Surrogate-model predictions

We ran ML-r2SCAN+rVV10 on P213 PdGa(110) on P63/mmc Zn(0001) and found that its work of separation is 2.22 J/m².

We ran ML-r2SCAN+rVV10 on the interface between Sr (111) and TiSi2 (111) (C49 structure) (remark: this method has passed no lab check, and failed one on pairs that react) and found that its work of separation is 1.73 J/m².

When Pnma SrRuO3 (010)/P4/nmm LiOH (001) is calculated with ML-r2SCAN+rVV10 (remark: this method failed a lab check: work of separation), the work of separation is 0.84 J/m².

We ran ML-r2SCAN+rVV10 on P-62m Pd2Si(10-10) on P63mc CdS(11-20) (remark: this method failed a lab check: work of separation) and found that its work of separation is 1.25 J/m².

When Cmcm Pd3Te2 (021)/Fm-3m CdF2 (111) is calculated with ML-r2SCAN+rVV10 (remark: this method failed a lab check: work of separation), the work of separation is 0.59 J/m².

We ran ML-r2SCAN+rVV10 on the interface between Ce (111) and Mo2N (101) (anti-anatase type) (remark: this method has passed no lab check, and failed one on pairs that react) and found that its work of separation is 3.71 J/m².

When R-3m KLaS2 (0001)/Pca2_1 ZrO2 (100) is calculated with ML-r2SCAN+rVV10, the work of separation is 0.29 J/m².

When the interface between Sb (0001) and WSi2 (001) (molybdenum disilicide type) is calculated with ML-r2SCAN+rVV10 (remark: this method has passed no lab check, and failed one on pairs that react), the work of separation is 1.11 J/m².